# Estimates from a network trained on simulations for possibly hypothetical materials (not calculations)

With ML-r2SCAN+rVV10 with HSE06 band edges, we obtain for orthorhombic CaZrO3(010) on a tetragonal SrHCl(001) substrate a valence offset (film less substrate) of -0.16 eV.